ML estimates for known or invented materials (not calculations).

## amorphous Sr86Zn14 oxide
ML-r2SCAN meta-GGA results
remark: a learned potential made the glass
static dielectric constant ε_0: 14

## amorphous B72Al22Nb6 oxide
ML-r2SCAN meta-GGA results
remark: a learned potential made the glass
static dielectric constant ε_0: 4.8